- cubic Cs2TeCl6 (100)/cubic InSb (110) junction: ML-r²SCAN+rVV10 with HSE06 band edges valence band discontinuity ΔEv (positive if higher in Cs2TeCl6) -2.14 eV
- tetragonal Sr3SiO5 (101)/cubic LuNiSb (100) junction: ML-r²SCAN+rVV10 with HSE06 band edges valence band discontinuity ΔEv (positive if higher in Sr3SiO5) -3.57 eV
- Pm-3m RbCaF3(110) on Pm-3m SrTiO3(100), fit 4: ML-r²SCAN+rVV10 with HSE06 band edges valence band discontinuity ΔEv (positive if higher in RbCaF3) -2.89 eV
- rhombohedral NaErS2 (10-14)/tetragonal SrS2 (112) junction: ML-r²SCAN+rVV10 with HSE06 band edges (remark: 4f levels left out) valence band discontinuity ΔEv (positive if higher in NaErS2) -1.25 eV